Machine-learning estimates, not calculations

Ru hopping between interstitial positions in SiC (silicon carbide) (F4̄3m, no. 216) (3C, net charge +4) was studied in ML-estimated DFT-r2SCAN, where its migration barrier equals 3.42 eV.